Compound, Space group, Case, Method, Ionisation energy [eV]
NaPuSeS (10-11) surface, No. 160, -, ML-r2SCAN meta-GGA, 4.03
Cu3Ga4Al7O18 (131) surface, No. 12, -, ML-r2SCAN meta-GGA, 4.76
Rb2Sn2S3 (110) surface, No. 15, -, ML-r2SCAN+rVV10, 3.78
Al4SiC4 (001) surface, No. 121, -, ML-r2SCAN meta-GGA, 4.29
Ba2LaLuGa2O8 (100) surface, No. 4, -, ML-r2SCAN meta-GGA, 5.34
NaMoGeP3, P3m1, (11-20) surface, ML-r2SCAN+rVV10, 4.37
VO3, P21/m, (001) surface, ML-r2SCAN+rVV10, 8.33
V2Zn4WO11 (10-11) surface, No. 146, -, ML-r2SCAN meta-GGA, 5.26
Cu3(TeO3)2Br2, P-4, (102) surface, ML-r2SCAN+U, 6.53
Y6Bi18Te3WO48 (110) surface, No. 2, -, ML-r2SCAN meta-GGA, 5.32
ordered CdTe0.25Se0.75 (01-18) surface, No. 160, -, ML-r2SCAN+rVV10, 5.64
magnesium hydroxide fluoride (100) surface, No. 62, -, ML-r2SCAN meta-GGA, 6.50
FrIn9As8Te2 (001) surface, No. 119, -, ML-r2SCAN meta-GGA, 2.01
LaInGa4P6 (10-1) surface, No. 1, -, ML-r2SCAN+rVV10, 5.02
BaCa2AlO4F (101) surface, No. 140, -, ML-r2SCAN meta-GGA, 5.32
CaMgCdP2, P3m1, (0001) surface, ML-r2SCAN meta-GGA, 4.06